At the ML-DFT-r2SCAN level, Ca₃MgGe₅O₁₄ in Cmmm, no. 65 (temperature: 300 K) shows a C_v-weighted anharmonic phonon linewidth as % of frequency of 2.9.